Estimates, from a fitted model

ML-estimated band gap [eV]
Nb₀.₉₂O₂Ta₀.₀₈ | 0.50
Ag₂ZrF₂(SO₃)₂ | 3.53
Eu₈Sb₂S₁₅ | 1.50
Cr₂AsO₄ | 2.51
VC₄S₅N | 2.24
Tm₃VO₇ | 2.44
calcium metaplumbate | 2.32
SrLi₂GeSe₄ (No. 121) | 2.55